Rough figures, taken from calculations and perturbed at random

bixbyite In2O3 (Ia-3), Si on In's site next to Si on In's site
functional: approximate HSE
binding energy of the complex (Si<sub>In</sub><sup>•</sup> + Si<sub>In</sub><sup>•</sup> → (Si<sub>In</sub>–Si<sub>In</sub>)<sup>••</sup>, positive means attraction): 0.61 eV

anatase titania, yttrium–niobium defect pair (Y<sub>Ti</sub>–Nb<sub>Ti</sub>)
functional: approximate HSE
(+/0) CTL above the VBM: 1.17 eV

cubic BAs (F-43m), C on As's site next to Si on B's site
functional: approximate HSE
binding energy of the complex (Fermi level at the conduction band minimum, positive means attraction): 1.69 eV

Si2N2O (Cmc21), vacancy of O next to a vacancy of O
functional: approximate HSE
(-/2-) CTL above the VBM: 5.99 eV

alpha-aluminium oxide (R-3c), titanium–germanium defect pair (Ti<sub>Al</sub>–Ge<sub>Al</sub>)
functional: approximate HSE
remark: some electrons of Ge_Al–Ti_Al(-3) may be the host's own
(3-/4-) CTL above the VBM: 7.79 eV

zinc blende gallium(III) arsenide (F-43m), vacancy–indium defect pair (V<sub>Ga</sub>–In<sub>Ga</sub>)
functional: approximate HSE
remark: In_Ga–v_Ga can rearrange into a lower defect
(0/-) CTL above the VBM: 0.63 eV

4H-carborundum (P6<sub>3</sub>mc), silicon–nitrogen defect pair (Si<sub>C</sub>–N<sub>C</sub>)
functional: approximate HSE
remark: at or just beyond a band edge in HSE06
(2+/+) CTL above the VBM: 0.17 eV

cubic Sc2O3 (Ia-3), Mg on Sc's site next to a vacancy of O
functional: approximate HSE
binding energy of the complex (Fermi level at the conduction band minimum, positive means attraction): 0.09 eV

h-BN (P63/mmc), Mg on B's site next to a vacancy of N
functional: approximate HSE
(0/-) CTL below the CBM: 1.42 eV

quartz-type germanium oxide, oxygen divacancy (V<sub>O</sub>–V<sub>O</sub>)
functional: approximate HSE
binding energy of the complex (V<sub>O</sub><sup>×</sup> + V<sub>O</sub><sup>×</sup> → (V<sub>O</sub>–V<sub>O</sub>)<sup>×</sup>, positive means attraction): 0 eV

wurtzite aluminium nitride, oxygen–carbon defect pair (O<sub>N</sub>–C<sub>N</sub>)
functional: approximate HSE
(2+/+) CTL above the VBM: 0.06 eV

gallium(III) nitride (P6<sub>3</sub>mc), vacancy-mediated hafnium diffusion on the gallium sublattice, wurtzite, q = -2
functional: approximate HSE
migration barrier within the (0 0 1) plane: 2.97 eV

magnesia (Fm-3m), vacancy–boron defect pair (V<sub>O</sub>–B<sub>Mg</sub>)
functional: approximate HSE
remark: B_Mg–v_O can rearrange into a lower defect
binding energy of the complex (B<sub>Mg</sub><sup>•</sup> + V<sub>O</sub><sup>••</sup> → (B<sub>Mg</sub>–V<sub>O</sub>)<sup>•••</sup>, positive means attraction): 0.22 eV

diamond-cubic germanium (Fd-3m), oxygen–tin defect pair (O<sub>i</sub>–Sn<sub>Ge</sub>)
functional: approximate HSE
binding energy of the complex (Fermi level at the conduction band minimum, positive means attraction): 0.07 eV

zirconium oxide (P2<sub>1</sub>/c), chlorine hopping between interstitial positions, monoclinic, q = +1
functional: approximate HSE
remark: The r2SCAN search in 96 sites also met a path whose top is at only about 1.2 eV
migration barrier within the (1 0 0) plane: 1.59 eV

monoclinic HfO2 (P21/c), Nb on Hf's site next to a vacancy of O
functional: approximate HSE
binding energy of the complex (neutral defects, positive means attraction): 0.48 eV

hafnium zirconate (Pc), magnesium–aluminum defect pair (Mg<sub>Hf</sub>–Al<sub>Zr</sub>), chemically ordered alloy
functional: approximate HSE
remark: Al_Zr–Mg_Hf can rearrange into a lower defect
binding energy of the complex (Fermi level at the conduction band minimum, positive means attraction): -0.32 eV

hexagonal lanthanum(III) oxide (P-3m1), oxygen–hydrogen defect pair (O<sub>i</sub>–H<sub>i</sub>)
functional: approximate HSE
(2+/+) CTL above the VBM: 0.59 eV

α-quartz silicon dioxide, oxygen–hafnium defect pair (O<sub>i</sub>–Hf<sub>Si</sub>)
functional: approximate HSE
(0/-) CTL above the VBM: 3.4 eV

cubic yttrium(III) oxide, zirconium–aluminum defect pair (Zr<sub>Y</sub>–Al<sub>Y</sub>)
functional: approximate HSE
(2+/+) CTL above the VBM: 1.1 eV

zinc-blende ZnSe (F-43m), Li on Zn's site next to a vacancy of Zn
functional: approximate HSE
remark: Li_Zn–v_Zn can rearrange into a lower defect; the host may rearrange around v_Zn(+1)
binding energy of the complex (Fermi level at the valence band maximum, positive means attraction): 0.61 eV

dicopper oxide (Pn-3m), helium hopping between interstitial positions, cuprite, q = 0
functional: approximate r²SCAN
migration energy (E<sub>m</sub>) for three-dimensional transport: 0.2 eV

yttrium oxide fluoride (R-3m), potassium hopping between interstitial positions, rhombohedral, q = +1
functional: approximate r²SCAN
migration barrier within the (0 0 1) plane: 2.16 eV

hafnium orthosilicate (I4<sub>1</sub>/amd), lanthanum–fluorine defect pair (La<sub>Hf</sub>–F<sub>O</sub>)
functional: approximate HSE
remark: the host may rearrange around F_O–La_Hf(-2)
(0/2-) CTL below the CBM: 1.45 eV

beta-gallia, vacancy–zinc defect pair (V<sub>Ga</sub>–Zn<sub>Ga</sub>)
functional: approximate HSE
remark: Zn_Ga–v_Ga(+1) can rearrange into a lower defect; the host may rearrange around Zn_Ga–v_Ga(+1); Zn_Ga–v_Ga can rearrange into a lower defect
(+/0) CTL below the CBM: 2.48 eV

wurtzite beryllia (P6<sub>3</sub>mc), fluorine–fluorine defect pair (F<sub>O</sub>–F<sub>O</sub>)
functional: approximate HSE
remark: F_O–F_O(-3) may not be converged
binding energy of the complex (F<sub>O</sub>′′ + F<sub>O</sub>′ → (F<sub>O</sub>–F<sub>O</sub>)′′′, positive means attraction): 1.39 eV

β-trisilicon tetranitride (P6<sub>3</sub>/m), silicon–hafnium defect pair (Si<sub>N</sub>–Hf<sub>Si</sub>)
functional: approximate HSE
remark: Hf_Si–Si_N(+4) may not be converged
binding energy of the complex (Hf<sub>Si</sub><sup>×</sup> + Si<sub>N</sub><sup>••</sup> + 2 h⁺ → (Hf<sub>Si</sub>–Si<sub>N</sub>)<sup>••••</sup>, positive means attraction): 3.32 eV

2H-tungsten(IV) selenide, tantalum–oxygen defect pair (Ta<sub>W</sub>–O<sub>Se</sub>)
functional: approximate HSE
binding energy of the complex (Fermi level at the valence band maximum, positive means attraction): 0.52 eV

C (Fd-3m), interstitial H next to interstitial H
functional: approximate HSE
binding energy of the complex (neutral defects, positive means attraction): 2.77 eV

diamond cubic elemental silicon (Fd-3m), nickel–germanium defect pair (Ni<sub>i</sub>–Ge<sub>Si</sub>)
functional: approximate HSE
remark: Ge_Si–Ni_i(+1) is lower with its parts further apart
binding energy of the complex (Ge<sub>Si</sub><sup>×</sup> + Ni<sub>i</sub><sup>×</sup> + h⁺ → (Ge<sub>Si</sub>–Ni<sub>i</sub>)<sup>•</sup>, positive means attraction): -0.11 eV

indium gallium zinc oxide (P2/m), tin–magnesium defect pair (Sn<sub>Ga</sub>–Mg<sub>Zn</sub>), chemically ordered alloy
functional: approximate HSE
binding energy of the complex (Fermi level at the conduction band minimum, positive means attraction): 0.01 eV

2H-molybdenum(IV) sulfide, tantalum–chlorine defect pair (Ta<sub>Mo</sub>–Cl<sub>S</sub>)
functional: approximate HSE
(0/-) CTL above the VBM: 1.81 eV